Approximate values: calculated results with some random noise added.

For the association energy (neutral defects, isolated defects minus complex) for Ge on Si's site next to Ti on Si's site in β-Si3N4 (P63/m), the approximate HSE06 value is about -0.06 eV.
In approximate HSE06, the association energy (neutral defects, isolated defects minus complex) associated with the (Mg_Al + Mg_Al) complex in rhombohedral LaAlO3 (remark: the host may rearrange around Mg_Al–Mg_Al(0)) is about 0.3 eV.
Estimated association energy (neutral defects, isolated defects minus complex) for the (H_i + H_i) complex in CuAu-I ordered In0.5Ga0.5As (P-4m2, an ordered alloy) (approximate HSE06): 0.89 eV.
The table lists the approximate HSE06 association energy (neutral defects, isolated defects minus complex) for the (Mg_Al + F_O) complex in rhombohedral LaAlO3 (R-3c) as 4.9 eV.
